Formula & Space group & Theory & Plasma energy [eV] \\
\hline
Tl$_3$RhO$_6$ & #148 & ML-DFT (r2SCAN) & 0.48 \\
Ba3Bi & P63/m & ML-DFT (r2SCAN) & 1.15 \\
AgIn$_2$ & #225 & ML-DFT (r2SCAN) & 8.21 \\
Bi$_8$Pt$_2$Ge & #12 & ML-DFT (r2SCAN) & 3.79 \\